Throughout this document, values are a machine-learned model's estimates of what the named functional would produce, not calculations or measurements. Some random noise has been added.

Note that the estimated HSE06 hybrid DFT pair binding energy (isolated defects minus complex) for neutral defects for an Ag–Nb defect pair (Ag$_{\mathrm{i}}$–Nb$_{\mathrm{i}}$) in beta-Ga$_{2}$O$_{3}$ (No. 12) is -0.5 eV.
Modelling a nickel interstitial defect complexed with a vanadium-on-tungsten substitution in 2H-tungsten disulfide (#194) with estimated HSE06 hybrid DFT, one finds that the pair binding energy (energy released on pairing) for neutral defects is 1.9 eV.
If estimated HSE06 hybrid DFT is used for B on Ge's site next to interstitial Co in zinc-blende SiGe (F-43m, an ordered alloy), the resulting E$_{bind}$ for neutral pair from neutral constituents (> 0 is attractive) is about 1.0 eV.
Question: For a nearest-neighbor Cr(i)–Mn(i) pair in diamond-cubic germanium, what is the association energy for neutral defects (positive if bound) in estimated HSE06 hybrid DFT? Answer: 2.33 eV.
The estimated HSE06 hybrid DFT data give the pair binding energy for neutral pair from neutral constituents (positive if bound) for the C_Te-Cl_i associate in CdTe as 1.4 eV.
Modelling a F<sub>Si</sub>-S<sub>Ge</sub> pair in zincblende SiGe (F-43m, an ordered alloy) with estimated HSE06 hybrid DFT, one finds that the association energy (positive means attraction) for neutral defects is 2.4 eV.
The estimated r2SCAN meta-GGA segregation energy per atom (most stable interface position minus a position inside the semiconductor) for substitutional Bi on the Si site at the NbAl<sub>3</sub> (D022)/Si(001) interface (remark: an idealized interface) is -0.3 eV.
